Estimates, from a fitted model

For each compound: ML-estimated thermal conductivity [W m⁻¹ K⁻¹]; ML-estimated melting point T_m [K]; ML-estimated enthalpy of formation from the elements [eV per atom]; ML-estimated Debye temperature [K]
BaSm2MoO7 1.11, 1890, -3.2, 371
La₃ScSiS₉ 1.00, 1660, -2.0, 300
MnGeP₂ 13.2, 1169, -0.26, 368
ErSr₄B₃O₁₀ (Cm) 1.59, 1798, -3.3, 409
AgMgBi 12.7, 869, -0.17, 176
CoHSCl (Pnma) 2.78, 736, -0.61, 263
Nd3SbAs6O22 3.01, 1440, -2.2, 392
Rb₂Ga₂SnS₆ 0.97, 1050, -1.1, 206
Sb₁.₇₃Cr₀.₂₇Te₃ 0.92, 854, -0.15, 167
KY(MoO₄)₂ 3.06, 1405, -2.5, 321
MgN₂O₆ 3.21, 647, -1.0, 355
K₈Se₆Ge (Pna2₁) 0.80, 1020, -1.2, 183
K₂PtO₂ 2.95, 1280, -1.3, 290
ZnSnBr6 0.94, 538, -0.9, 139
LiY₀.₆₅Lu₀.₃₅F₄ 4.31, 1128, -4.1, 398
AuSe2 2.50, 868, -0.05, 173
Ba3YbTaSeO10 1.81, 1945, -2.9, 349
Nd2Ge2O7 2.21, 1739, -2.9, 435
BeF₁.₇Cl₀.₃ 4.30, 790, -3.3, 402
Cu0.71Be0.29Se (F-43m) 15.1, 1143, -0.38, 257
NiO0.3S0.7 7.9, 1458, -0.65, 378
ScAuF6 1.78, 803, -2.5, 219
Ta₂RuCl₁₃ 1.11, 553, -1.3, 147
Lu₆TeO₁₂ 2.81, 2493, -3.4, 413
SiSe 7.0, 1113, -0.43, 244
Ti₅Ga₁.₆₉Ge₁.₃₁ 5.1, 1801, -0.57, 436
MoSe1.9Te0.1 19.4, 1504, -0.75, 255
Ca₁.₀₀₄Mg₀.₉₈₂Fe₀.₀₁₁Co₀.₀₀₃C₁.₉₂Cu₀.₀₈O₆ 6.0, 1323, -2.4, 571
AgGd(CrO₄)₂ 1.63, 1187, -2.0, 316
Si₀.₀₆Ge₀.₉₄ 15.3, 1000, -0.03, 371
AgBi (Pmma) 17.2, 643, 0.03, 122
Rb₆Sc₅Se₃Cl₁₅ 1.06, 1012, -2.3, 211